Machine-learning estimates, not calculations

According to ML-predicted r2SCAN, Ti on interstitial sites carrying total charge 0 in ZnTe in F-43m (zinc-blende) has a migration barrier of 1.16 eV.
According to estimated r2SCAN, vacancy-mediated As_O (V_O partner), q = -1 in wurtzite BeO has a migration energy of 4.89 eV.
At the surrogate r2SCAN level, As_Si bound to a nearest-neighbour Si vacancy in CoSi2 in Fm-3m (fluorite-type) shows a diffusion barrier of 2.04 eV.
At the ML-r2SCAN level, vacancy-mediated O diffusion in Ni in Fm-3m (fcc, on Ni's site, paired with a vacancy of Ni) shows a migration energy of 1 eV.